Values estimated by a neural network

## Au2Bi2P2Pt (#12)
ML-DFT (r2SCAN) results
formation energy per atom: -0.13 eV per atom